# Learned estimates of DFT results for known or invented materials

ML-r²SCAN predicts that Nd2AlMoO6 (neodymium aluminum molybdenum oxide) [No. 14] (remark: 4f moments left out) has a maximum atomic magnetic moment μ_max of 1.59 μB.
ML-r²SCAN gives Mn5Ti2Si3 (manganese titanium silicide) [No. 65] a maximum atomic magnetic moment μ_max of 2.81 μB.
ML-r²SCAN+U gives TcCrF7 [C2/m] a maximum atomic magnetic moment μ_max of 2.24 μB.
ML-r²SCAN gives U2Sc5Ge2C2 [No. 127] a maximum atomic magnetic moment μ_max of 1.64 μB.
ML-r²SCAN+U+rVV10 gives K3CoBr5 (potassium cobalt bromide) [No. 62] a maximum atomic magnetic moment μ_max of 2.55 μB.
ML-r²SCAN gives CuBe4AlO6 (copper beryllium aluminum oxide) [No. 194] a maximum atomic magnetic moment μ_max of 0.62 μB.
ML-r²SCAN+rVV10 gives GdDy2Al5O12 [I41/acd] (remark: 4f moments left out) a maximum atomic magnetic moment μ_max of 7.0 μB.
ML-r²SCANh gives Sb2V4O9 [No. 165] a maximum atomic magnetic moment μ_max of 1.71 μB.